crystal  symmetry  method  ωp [eV]
PdAuPb4  P-1  ML-r2SCAN meta-GGA  4.5
Pd₃Cu₂Au₃  No. 71  ML-r2SCAN meta-GGA  5.8
TcAg₂Zn  No. 129  ML-r2SCAN meta-GGA  5.4
Sr₂V₆Pd₅Pt₄  No. 65  ML-r2SCAN meta-GGA  2.3
AcPd₅  No. 216  ML-r2SCAN meta-GGA  3.3
LaAl₂Hf₃  No. 123  ML-r2SCAN meta-GGA  3.6
BaIn4Mn5O15  C2/m  ML-r2SCAN+U  2.0
Ni₂FeS₄  No. 227  ML-r2SCAN meta-GGA  2.4
Ti₂YTe₂  No. 166  ML-r2SCAN+rVV10  2.2
CaLiGa3  I-4m2  ML-r2SCAN meta-GGA  4.7
CaPtSn₄  No. 63  ML-r2SCAN meta-GGA  4.6
Nb2Rh3CuP4  P-4m2  ML-r2SCAN meta-GGA  3.1
Tm₃Cu₂Ag₉  No. 71  ML-r2SCAN meta-GGA  4.3
TiNbMgAu  P4mm  ML-r2SCAN meta-GGA  4.2
Ni₄PSi₃  No. 6  ML-r2SCAN meta-GGA  4.8
In₃Sn₄Ge₂Se₆S₃  No. 107  ML-r2SCAN+rVV10  2.7